Compound	Space group	Functional	Shear modulus [GPa]
MgGaAlSi<sub>10</sub>O<sub>24</sub>	P1, triclinic	ML-r²SCAN+rVV10	28.2
MgZrNb<sub>5</sub>V	I4/mmm, tetragonal	ML-r2SCAN	31.9
Ba<sub>2</sub>Sr<sub>2</sub>BeO<sub>5</sub>	Cmcm, orthorhombic	ML-r2SCAN	41.6
CsSbO<sub>3</sub>	P6<sub>3</sub>22, hexagonal	ML-r²SCAN+rVV10	31.2